Surrogate-model predictions

Calculations on the Si_In–Cl_P complex in cubic InP [F-43m] with surrogate hybrid DFT (HSE06) yield an association energy for (Cl_P–Si_In)^{•} from Cl_P^{×} + Si_In^{•} (energy released on pairing) of 0.33 eV.

Calculations on the N_O–F_O complex in C-type Sc2O3 with ML-hybrid DFT (HSE06) (remark: shallow levels aren't counted) yield a (+/0) thermodynamic transition level below the conduction band edge of 3.85 eV.

With estimated hybrid DFT (HSE06), we obtain for the V_Ge–Li_Ge complex in diamond-cubic Ge (remark: shallow levels aren't counted) a (-/2-) thermodynamic transition level above the valence band edge of 0.42 eV.

Calculations on Zr migration by the interstitial mechanism in Si [Fd-3m] (diamond-cubic, charge +1) with estimated DFT (r2SCAN) yield a migration barrier of 2.36 eV.

With ML-hybrid DFT (HSE06), we obtain for the F_O–C_O complex in wurtzite ZnO an association energy for (C_O–F_O)^{•} from C_O^{×} + F_O^{•} (energy released on pairing) of 0.12 eV.

With estimated hybrid DFT (HSE06), we obtain for the Ti_Ga–Ta_Ga complex in monoclinic Ga2O3 (remark: shallow levels aren't counted) a (3+/2+) thermodynamic transition level below the conduction band edge of 1.36 eV.

Calculations on Ge on Zn's site next to a vacancy of Ga in InGaZnO4 [P2/m] (an ordered alloy) with ML-hybrid DFT (HSE06) yield an association energy for (Ge_Zn–V_Ga)′ from Ge_Zn^{••} + V_Ga′′′ (energy released on pairing) of 2.26 eV.

Calculations on the Mo_Sn–C_O complex in rutile SnO2 [P42/mnm] with ML-estimated hybrid DFT (HSE06) yield an association energy for (C_O–Mo_Sn)^{•} from C_O^{×} + Mo_Sn^{•} (energy released on pairing) of 1.88 eV.

With ML-estimated hybrid DFT (HSE06), we obtain for the Be_Zr–Al_Hf complex in monoclinic ZrHfO4 [Pc] (chemically ordered alloy) (remark: shallow levels aren't counted) a (-/3-) thermodynamic transition level above the valence band edge of 1.77 eV.

Calculations on the Fe_i–O_C complex in 4H-SiC with ML-estimated hybrid DFT (HSE06) yield an association energy for (O_C–Fe_i)^{•} from O_C^{•} + Fe_i^{×} (energy released on pairing) of 1.18 eV.

Calculations on the Nb_Si–N_O complex in quartz (SiO2) [P3221] with estimated hybrid DFT (HSE06) yield an association energy for Fermi level in the middle of the gap (energy released on pairing) of 2.29 eV.

With ML-predicted hybrid DFT (HSE06), we obtain for molybdenum interstitial migration in monoclinic Al2O3 [C2/m] (θ-phase, 4+ charge state) a migration barrier of 1.72 eV.